La in the Ir matrix (T = 550 K)
functional: ML-r²SCAN
segregation free energy at grain boundaries (ΔF_seg): -2.20 eV

Rb7Sc14Ga8Co23Sb2 in Cmc21
functional: ML-r²SCAN+rVV10
E_form: -0.30 eV per atom

K2Ca2AsN in P4mm
functional: ML-r²SCAN+rVV10
E_form: -0.83 eV per atom

LiVCoAl in F-43m, (111) surface
functional: ML-r²SCAN
valence band maximum below the vacuum level: 3.34 eV

amorphous As20In23Si17Te40
functional: ML-r²SCAN+rVV10
remark: a learned potential made the glass
E-modulus: 28.9 GPa

amorphous Si66Au21Al13 oxide
functional: ML-r²SCAN+rVV10
remark: a learned potential made the glass
E-modulus: 63 GPa

Sr3AsP2 in P-62m, (10-10) surface, from the bulk band edges
functional: ML-r²SCAN
valence band maximum below the vacuum level: 2.97 eV

Zr2RuPdBi2 in I-42d
functional: ML-r²SCAN
modulus of rigidity: 52 GPa

monolayer SnO on TaC(100)
functional: ML-r²SCAN+rVV10
work per unit area to rigidly separate the interface: 0.74 J m⁻²

KNpVO6 in C2
functional: ML-HSE
predicted bandgap: 3.47 eV

RbNaOsO4 in I-4
functional: ML-r²SCAN
conduction-band effective mass: 6.7 m0

HoCoGe2 in Cmcm, (110) surface
functional: ML-r²SCAN
surface energy: 1.30 J m⁻²

Nb3Sc2 in I4/mmm, (100) surface
functional: an ML model of the study of adsorption in HSE06+D4 (starting from r²SCAN's structures)
E_ads(H) from HSE06+D4: -1.21 eV

Sc5NS4 in I4/mmm, (301) surface
functional: ML-r²SCAN
DFT-r2SCAN H2O adsorption energy: -0.86 eV

Sc2MgPd3 in P-3m1, (11-20) surface
functional: ML-r²SCAN
E_vac − EF: 3.73 eV

SiP2O7 (silicon pyrophosphate) in P63/m, hafnium substituting for silicon
functional: ML-r²SCAN with HSE06 band edges
remark: further charges may be stable
transition level ε(0/+) measured from the VBM: 1.20 eV

junction between GaAs and Al0.125Ga0.875As0.625P0.375, strained to InP (001)
functional: ML-HSE06 with spin–orbit coupling
remark: this method failed a lab check
electron barrier from GaAs into Al0.125Ga0.875As0.625P0.375: 0.26 eV

LaGa(BO3)2 in R-3
functional: ML-r²SCAN
remark: without LO-TO splitting
ω_max(Γ): 1249 1/cm

YCuTeS in P21/c, zirconium substituting for yttrium, growth conditions giving the lowest defect formation energy
functional: ML-r²SCAN with HSE06 band edges
remark: further charges may be stable
formation energy with the Fermi level at midgap: 0.94 eV

Y2Te3 (yttrium(III) telluride) in C2/c
functional: ML-r²SCAN+rVV10
hole mass: 0.46 m0

Na4MgNiGe2O8 in P4/mmm
functional: ML-r²SCAN+U
bulk modulus: 108 GPa

SrCa2GeS4 in P3m1, cobalt substituting for strontium, growth conditions giving the lowest defect formation energy
functional: ML-r²SCAN with HSE06 band edges
remark: further charges may be stable
formation energy with the Fermi level at midgap: 1.04 eV

amorphous Ta0.6Ge0.4O2.3 on monolayer MoTe2
functional: ML-r²SCAN with hybrid band edges
remark: a learned potential made the glass; this method failed a lab check
ΔEc (barrier for electrons): 0.65 eV

Rb4Hf5O12 in R-3
functional: ML-r²SCAN+rVV10
conduction-band effective mass: 1.00 m0